LaIn18B5N24 [P2/m] by ML-r2SCAN -> modulus of rigidity (G) 59 GPa
CaMg4Sn3 [P4/mmm] by ML-r2SCAN -> modulus of rigidity (G) 22.8 GPa
ZrNiB2 [Pmc21] by ML-r2SCAN -> modulus of rigidity (G) 162 GPa
CuSn2CrO6 [C2/m] by ML-r2SCAN+U -> modulus of rigidity (G) 37.9 GPa
Zn9Ga2Si2Te11 [Pm] by ML-r2SCAN+rVV10 -> modulus of rigidity (G) 23.8 GPa
BaPtSc3 [P-6] by ML-r2SCAN -> modulus of rigidity (G) 15.3 GPa
Cu2NiWO6 [I212121] by ML-r2SCAN+U -> modulus of rigidity (G) 61 GPa
Fe3RuB16 [P2/m] by ML-r2SCAN -> modulus of rigidity (G) 220 GPa
Cd4Mn8N7 [R-3m] by ML-r2SCAN -> modulus of rigidity (G) 60 GPa
SrRhAl4Si2 [P4/mmm] by ML-PBEsol -> modulus of rigidity (G) 54 GPa
CsBaMnS4 [P21/m] by ML-r2SCAN+rVV10 -> modulus of rigidity (G) 10.3 GPa
MgCdGe2P4 [I-4] by ML-r2SCAN+rVV10 -> modulus of rigidity (G) 36.7 GPa
MoBa5 [P-62m] by ML-r2SCAN -> modulus of rigidity (G) 5.8 GPa
SrPt2As [P3] by ML-r2SCAN -> modulus of rigidity (G) 28.1 GPa
Zn2In5Sn2As4P5 [P-1] by ML-r2SCAN+rVV10 -> modulus of rigidity (G) 33.5 GPa
NiO6Ca [P4/mmm] by ML-r2SCAN -> modulus of rigidity (G) 21.2 GPa
B3SeS2 [R32] by ML-r2SCAN+rVV10 -> modulus of rigidity (G) 34.9 GPa
Ta2Ru5Si [Pbam] by ML-r2SCAN -> modulus of rigidity (G) 147 GPa
Nd4InTe3 [I4/mmm] by ML-r2SCAN -> modulus of rigidity (G) 31.3 GPa
Fe7Ir2 [P-3m1] by ML-r2SCAN -> modulus of rigidity (G) 96 GPa
MgTaNbO6 [Aem2] by ML-r2SCAN+rVV10 -> modulus of rigidity (G) 90 GPa
Ca8Nb3Al3Ga2 [I4/mmm] by ML-r2SCAN -> modulus of rigidity (G) 25.8 GPa
Ba4ZnIn2Ga4O8(PO4)4 [C2/m] by ML-r2SCAN+rVV10 -> modulus of rigidity (G) 44.1 GPa
SrMg7Zn8Si8O32 [P-4] by ML-r2SCAN -> modulus of rigidity (G) 43.3 GPa